ML estimates for materials that may not exist (not first-principles results)

ML-r²SCAN run on orthorhombic AcAl2N3 (actinium aluminum nitride) in Cmc2_1 finished: electronic dielectric permittivity ε_el (r2SCAN meta-GGA) = 5.67
ML-HSE run on orthorhombic LuY2BiO7 (lutetium yttrium bismuth oxide) in Cmcm finished: high-frequency dielectric constant = 4.22
ML-r²SCAN run on BaCa3ScRhO7 in Pna21 finished: high-frequency dielectric constant = 4.50
ML-r²SCAN run on monoclinic LaScGe2O7 in C2 finished: high-frequency dielectric constant = 3.58
ML-HSE run on triclinic PdZnF6 (palladium zinc fluoride) in P-1 finished: high-frequency dielectric constant = 3.02
ML-HSE run on orthorhombic PbLa2Zr4O12 (lead lanthanum zirconium oxide) in Amm2 finished: high-frequency dielectric constant = 4.54
ML-r2SCAN and r2SCAN+rVV10 run on orthorhombic Ni(H2AsO2)2 in Pmma finished: high-frequency dielectric constant = 3.26
ML-HSE run on monoclinic Na4CuAuCl6 (sodium copper gold chloride) in P2_1/c finished: high-frequency dielectric constant = 2.85
ML-r²SCAN run on orthorhombic LaNdO3 (lanthanum neodymium oxide) in Pnma finished: high-frequency dielectric constant = 4.37
ML-HSE run on monoclinic HgSe2S4 in C2 finished: high-frequency dielectric constant = 6.45
ML-r²SCAN run on monoclinic MgNi2Se3 (magnesium nickel selenide) in Cc finished: high-frequency dielectric constant = 10.3
ML-r2SCAN and r2SCAN+rVV10 run on Ca2CoTeSb in Cmc21 finished: high-frequency dielectric constant = 11.3